Machine-learning estimates, not calculations

ML-estimated r²SCAN+rVV10 predicts that P4/mmm CoPt(001) on Cmcm InPO4(010) (remark: this method failed a lab check: work of separation) has a separation work of 1.49 J m⁻².
ML-estimated r²SCAN+rVV10 gives Sr3BiN(110) covered by Hf3Ge2(110) (remark: this method failed a lab check: work of separation) a separation work of 1.38 J m⁻².
ML-estimated r²SCAN+rVV10 predicts that P21/m Nb2Se3(10-1) on P63/mmc Os(10-10) has a separation work of 1.73 J m⁻².
ML-estimated r²SCAN+rVV10 predicts that Sr2B2O5(001) covered by TlCl(110) has a separation work of 0.85 J m⁻².